| Formula | Method | Electron barrier [eV] |
|---|---|---|
| Au(111) on KBr(110) (rock salt structure) | ML-r²SCAN+rVV10 with HSE06 band edges | 3.06 |
| palladium (001)/vanadium pentoxide (001) stack | ML-r²SCAN+rVV10 with HSE06 band edges | 0.54 |
| nickel monoaluminide (110)/magnesium titanate (101̄4) stack | ML-r²SCAN+rVV10 with HSE06 band edges | 1.00 |
| iridium (001)/potassium tantalate (110) stack | ML-r²SCAN+rVV10 with HSE06 band edges | 0.20 |
| Ag(111) on SiO2(100) (rutile structure) | ML-r²SCAN+rVV10 with HSE06 band edges | 2.09 |
| antimony (0001)/magnesium carbonate (101̄4) stack | ML-r²SCAN+rVV10 with HSE06 band edges | 2.97 |
| titanium (0001)/potassium bromide (110) stack | ML-r²SCAN+rVV10 with HSE06 band edges | 0.92 |
| platinum (111)/Si-terminated lanthanum oxyorthosilicate (010) stack | ML-r²SCAN+rVV10 with HSE06 band edges | 3.19 |
| Co(0001) on TiO2(101) (rutile structure) | ML-r²SCAN+rVV10 with HSE06 band edges | 0.54 |
| gallium (010)/yttrium orthoaluminate (100) stack | ML-r²SCAN+rVV10 with HSE06 band edges | 3.08 |
| gold (111)/barium sulfate (001) stack | ML-r²SCAN+rVV10 with HSE06 band edges | 4.95 |
| tungsten (110)/aluminum fluoride (101̄0) stack | ML-r²SCAN+rVV10 with HSE06 band edges | 3.36 |
| V(110) on Y2O3(110) (bixbyite structure) | ML-r²SCAN+rVV10 with HSE06 band edges | 1.32 |
| chromium (110)/magnesium titanate (101̄4) stack | ML-r²SCAN+rVV10 with HSE06 band edges | 0.83 |
| lithium (110)/Ti-terminated lead titanate (100) stack | ML-r²SCAN+rVV10 with HSE06 band edges | 0.17 |
| aluminum (001)/tin dioxide (100) stack | ML-r²SCAN+rVV10 with HSE06 band edges | -0.67 |
| Al3Sc(111) on HfSiO4(100) (zircon structure) | ML-r²SCAN+rVV10 with HSE06 band edges | 2.20 |
| gallium (010)/niobium pentoxide (100) stack | ML-r²SCAN+rVV10 with HSE06 band edges | 0.27 |
| zinc (0001)/Sr-terminated strontium stannate (010) stack | ML-r²SCAN+rVV10 with HSE06 band edges | 0.42 |
| tungsten (110)/lanthanum aluminate (101̄0) stack | ML-r²SCAN+rVV10 with HSE06 band edges | 1.65 |
| antimony (0001)/lithium carbonate (001) stack | ML-r²SCAN+rVV10 with HSE06 band edges | 4.08 |
| aluminum (111)/Ca-terminated calcium zirconate (010) stack | ML-r²SCAN+rVV10 with HSE06 band edges | 0.95 |
| Co(0001) on Sr-ended SrZrO3(010) (orthorhombic perovskite structure) | ML-r²SCAN+rVV10 with HSE06 band edges | 1.76 |
| Nb(110) on CaWO4(001) (scheelite structure) | ML-r²SCAN+rVV10 with HSE06 band edges | 1.14 |